Estimates, from a fitted model

# ML-estimated direct gap E_g^d [eV]; ML-estimated Debye temperature θ_D [K]
Cu0.4Ag2.6As2Se4 1.1 169
Be3P2 2.3 751
Sr2WO4 (I41/acd) 1.1 400
Tl2In2TeS3 1.9 155
CaPH3O5 7.8 454
Ba3PN 1.2 176
ordered AgSe0.5S1.5 2.1 177
YbMg2O4 2.8 528